Approximate values from a learned model (not simulated directly)

Q: What does ML-r2SCAN+rVV10, without spin-orbit coupling, over all directions give for RhMn2S4 [P4122, no. 91]?
A: The mean electron effective mass is 1.3 m_e.

Task: estimate the ML-r2SCAN result for HgTl2SiSe4 [I-42m, no. 121].
Answer: mean electron effective mass 0.4 m_e

Q: What does ML-r2SCAN give for Tc3Cd3La4O18F3 [C2/m, no. 12]?
A: The mean electron effective mass is 7 m_e.

Task: estimate the ML-r2SCAN+rVV10 result for Ge3S5 [Pcca, no. 54].
Answer: mean electron effective mass 0.7 m_e

Task: estimate the ML-r2SCAN result for Al3GdPb2O8 [Pn-3m, no. 224].
Answer: mean electron effective mass 0.7 m_e

Q: What does ML-r2SCAN+rVV10 give for RaGeF4 [P4/nmm]?
A: The mean electron effective mass is 0.8 m_e.

Q: What does ML-r2SCAN+rVV10 give for MnK4I6 [Pbam, no. 55]?
A: The mean electron effective mass is 1.9 m_e.

Q: What does ML-r2SCAN+rVV10 give for C7H7ClN2Se [P-1, no. 2]?
A: The mean electron effective mass is 4 m_e.

Task: estimate the ML-r2SCAN result for RuSi64 [P-43m].
Answer: mean electron effective mass 0.4 m_e

Q: What does ML-HSE06 with spin-orbit coupling where it matters, over all directions give for Th2SiN4 [Fd-3m, no. 227]?
A: The mean electron effective mass is 0.4 m_e.

Task: estimate the ML-r2SCAN result for Fe2Tl5Ce3F30 [Pmc21, no. 26].
Answer: mean electron effective mass 1.8 m_e

Task: estimate the ML-r2SCAN result for SrSbMoAs2P2O16 [Pma2, no. 28].
Answer: mean electron effective mass 4 m_e